Estimates, from a fitted model

ML-estimated bulk modulus B [GPa]
Ta$_3$Ge$_2$ | 208
Zr$_{0.52}$Dy$_{0.48}$O$_{1.91}$ | 171
Na4Sm2Sn2O9 | 94
Al$_{0.9}$Ni$_{3.1}$ | 175
Se$_{0.9}$S$_{0.1}$ | 14.8
V$_{0.1}$Nb$_{0.9}$B$_{1.99}$ | 288
GaPd3 | 171
CoGa$_2$ | 128
Tl$_{13}$Te$_2$ | 29.3
HfAu$_{0.24}$Cu$_{0.56}$ | 139
NaSi$_3$BiO$_8$ | 59
Ag3ScF6 | 58
Zn$_3$Ta$_2$Ru | 187
K2NaBrO4 | 27.2
Zr$_{2.86}$N$_{3.68}$O$_{0.32}$ | 217
EuZnO3 | 164